Surrogate-model predictions

| crystal | functional | remark | work of separation [J m⁻²] |
|---|---|---|---|
| Cu2GeTe3(121)/SnNb2O6(100) interface | ML-r2SCAN+rVV10 | this method failed a lab check: work of separation | 0.45 |
| WB(001)/RuSb2(101) interface | ML-r2SCAN+rVV10 | this method failed a lab check: work of separation | 2.71 |
| SrHg(100)/TaN(11-20) [P-6m2] interface | ML-r2SCAN+rVV10 | - | 2.12 |
| Sr(001)/GeO2(110) (rutile type) interface | ML-r2SCAN+rVV10 | this method failed a lab check: a work of adhesion's change between two substrates | 2.02 |